| Formula | Method | Remark | Work of separation (WoS) [J/m2] |
|---|---|---|---|
| P2_1/c LaTaO4(100) with a Fm-3m MgSe(100) overlayer | ML-r²SCAN+rVV10 | this method failed a lab check | 0.85 |
| P63/mmc WB2(0001) on F-43m InSb(110) | ML-r²SCAN+rVV10 | this method failed a lab check | 2.52 |
| P42/mnm RuO2(100) on P63/mmc BN(0001) | ML-r²SCAN+rVV10 | this method failed a lab check | 0.33 |
| I-42m Cu2CdSnS4(001) with an Ibam Ba2ZnAs2(110) overlayer | ML-r²SCAN+rVV10 | this method failed a lab check | 0.95 |
| C2/c Nb2O5(111) with an I4_1/a AgTcO4(001) overlayer | ML-r²SCAN+rVV10 | this method failed a lab check | 0.81 |
| F-43m LiZnP(110) with a P6/mmm YGa2(10-11) overlayer | ML-r²SCAN+rVV10 | this method failed a lab check | 1.27 |
| Imm2 Cu2GeTe3(121) on C2/m Ga2O3(100) | ML-r²SCAN+rVV10 | this method failed a lab check | 0.32 |
| F-43m ZnSe(110) with a Fd-3m ZrMo2(110) overlayer | ML-r²SCAN+rVV10 | this method failed a lab check | 2.46 |
| C2/m As2Te3(100) with a P6_3/mcm Ti5Si3(0001) overlayer | ML-r²SCAN+rVV10 | this method failed a lab check | 2.83 |
| Im-3m Fe(100) with a P2_1/c MoO2(10-1) overlayer | ML-r²SCAN+rVV10 | this method failed a lab check | 2.58 |
| P-3m1 SnS2(0001) with a Fm-3m Li2Te(111) overlayer, coincidence cell 2 | ML-r²SCAN+rVV10 | this method failed a lab check | 0.25 |
| P-6m2 TaN(10-10) on F-43m ZnTe(110) | ML-r²SCAN+rVV10 | this method failed a lab check | 0.32 |